| crystal | symmetry | case | functional | result |
|---|---|---|---|---|
| Pb3Rh5 | Pbam | (130) slab | an ML model of the study of adsorption in HSE06 (starting from r2SCAN's structures) | E_ads of OH (HSE06) 0.23 eV |
| Cu6Gd7Eu2P12 | Ia-3d | (110) slab | ML-r²SCAN | ΔE_CO* (r2SCAN) -1.20 eV |
| Mn7Ge | Fm-3m | (111) slab | an ML model of the study of adsorption in HSE06 (starting from r2SCAN's structures) | adsorption energy E_ads of F at the HSE06 level -1.34 eV |
| Mo2ZrN | P4/nmm | (100) slab | ML-RPBE | RPBE-calculated oxygen adsorption energy ΔE_O* -2.05 eV |
| CuF5O8 | F-43m | (111) slab | ML-RPBE | RPBE-calculated oxygen adsorption energy ΔE_O* 3.27 eV |
| Tc3Zr5N8 | R-3m | (01-12) surface | ML-RPBE | E_ads of OH (RPBE) -0.95 eV |
| ZnAgCa2N | P21/m | (11-1) slab | ML-r²SCAN | adsorption energy E_ads of O at the r2SCAN level -1.45 eV |
| ordered Zr0.5Ti0.5Cu2 | P4/mmm | (001) slab | ML-r²SCAN | adsorption energy E_ads of F at the r2SCAN level -1.76 eV |